Crystal, Space group, Functional, Width of hyperbolic range [eV]
FeZn₂Ir₆, "P4/mmm, tetragonal", ML-r2SCAN meta-GGA, 0.000
Hf₅Sc₃In₈Sn₃C₁₁, "P-6m2, hexagonal", ML-r2SCAN meta-GGA, 0.138
Hf₂Pd₂Al, "P4/mbm, tetragonal", ML-r2SCAN meta-GGA, 0.000
La₅SbO₄, "Immm, orthorhombic", ML-r²SCAN+rVV10, 0.000
PtIn₄Ga, "I4₁/amd, tetragonal", ML-r2SCAN meta-GGA, 0.000
YSc4Ta5AsIr2, Cmm2, ML-r2SCAN meta-GGA, 0.000
ZrNb₄Te₈, "P6₃/mmc, hexagonal", ML-r2SCAN meta-GGA, 0.000
La₃PdAg₂, "Cmmm, orthorhombic", ML-r2SCAN meta-GGA, 0.000
Zr₆CoPd, "I4/mmm, tetragonal", ML-r2SCAN meta-GGA, 0.000
Ag5Au4Sb, P-1, ML-r2SCAN meta-GGA, 0.000
Ti₂V₂Rh, "P2₁2₁2, orthorhombic", ML-r2SCAN meta-GGA, 0.000
Sc₃PdGa₃, "C2/m, monoclinic", ML-r2SCAN meta-GGA, 0.000